These calculated values have been blurred a little, so none is exact.

Using approximate DFT (r2SCAN), we find that the association energy (> 0 is attractive) for C_Al^2+ + O_i^+ ⇌ (C_Al–O_i)^3+ for the C_Al-O_i complex in alpha-Al2O3 (R-3c) (remark: the host may rearrange around C_Al–O_i(+3)) is 1.36 eV.
Approximate r2SCAN (Ansatz, unrelaxed, k points: 2) | substitutional B on Si site 2 (1 Ti and 3 Si neighbors) in layer 2 of the a-Ti0.50Si0.50/Si interface (sample 16) | electron Schottky barrier shift ΔφBn | about 0.07 eV
The approximate hybrid DFT (HSE06) value of the 3D migration barrier for Cr_i diffusion in wurtzite BeO (P63mc, neutral, unpaired electrons: 4) is about 1.8 eV.
Q: What is the approximate hybrid DFT (HSE06) impurity energy in bulk Si0.75Ge0.25 relative to bulk silicon for beryllium occupying Ge or Si lattice sites at the interface of Si0.75Ge0.25 on (110)-oriented silicon (1.19×10¹⁴ cm⁻²) (remark: the alloy is an ordered stand-in)? A: about -0.12 eV.
System: S-vacancy-assisted migration of S-site Cl in zinc-blende ZnS (F-43m, +3 charge state) (remark: The guest and the vacancy have formal charges of one sign, so they may repel, and be kept together only by the definition); functional: approximate hybrid DFT (HSE06); 3D migration barrier: 1.40 eV.
The approximate DFT (r2SCAN) result for the 3D migration barrier of W migration by the interstitial mechanism in CdTe (F-43m, zinc-blende, charge +1, unpaired electrons: 3) (remark: The search reached its limit of time before it had tried every likely hop, so a lower path is likelier than usual; If the spin changes on the way, to 5 unpaired electrons, the barrier in r2SCAN could be as low as 0.75 eV) is 0.89 eV.
For a system consisting of the Mg_In-V_In complex in InP (remark: Mg_In–v_In can rearrange into a lower defect), the approximate DFT (r2SCAN) metastable (−/2−) CTL above the VBM is 0.3 eV.
For Sb for Ge in plane 4 (site 3, with 2 Ge and 2 Si as neighbours) at a contact of amorphous Ti0.50(Si,Ge)0.50 on Si0.5Ge0.5, sample 22, the approximate HSE06 + SOC electron Schottky barrier shift ΔφBn is about -0.55 eV.
With exchange and correlation described by approximate PBE0, the (2+/+) CTL above the VBM for N on O's site next to P on Ge's site in α-quartz GeO2 (P3121) is 0.74 eV.
The table lists the approximate r2SCAN+rVV10 with HSE06 band edges ΔEv (bottom layer relative to the top layer) for PtSSe on HfS2 (remark: this method failed a lab check: barrier for holes) as -0.29 eV.
Next is crystalline Mo3VN4 on an a-ZrO2 substrate, interfacial oxygen 4.5 nm⁻² (remark: a learned potential made the glass), where approximate DFT (r2SCAN) puts the work of separation with slabs frozen at the interface geometry at about 3.62 J/m².
The approximate PBE0 data give the (2+/+) CTL above the VBM for the Mg_Al-Cu_i complex in alpha-Al2O3 (R-3c) (remark: Mg_Al–Cu_i(+2) can rearrange into a lower defect; Mg_Al–Cu_i can rearrange into a lower defect) as 1.57 eV.
For the La_Al-V_Al complex in sapphire (Al2O3) (remark: La_Al–v_Al can rearrange into a lower defect; v_Al can rearrange into a lower defect), we find the approximate DFT (r2SCAN) association energy (> 0 is attractive) for La_Al^0 + V_Al^- ⇌ (La_Al–V_Al)^- to be 1.87 eV.
The table lists the approximate hybrid DFT (HSE06) E(dopant in In0.5Al0.5P) − E(dopant in In0.5Ga0.5P) for B substituting for Al, Ga or In at the In0.5Al0.5P/In0.5Ga0.5P(001) interface (1.55×10¹⁴ cm⁻²) as -0.1 eV.
[approximate DFT (r2SCAN)] The segregation energy from bulk Si for an interstitial Cu atom at the Si0.75Ge0.25-on-Si(001) interface (0.84×10¹⁴ cm⁻²) (remark: the alloy is an ordered stand-in) is -0.05 eV.
For reference, the approximate HSE06 + SOC ΔEv (first layer relative to the second layer) for ZnO/Mg0.0625Cd0.125Zn0.8125O on GaN(10−10) (remark: this method failed a lab check: barrier for holes) is -0.06 eV.
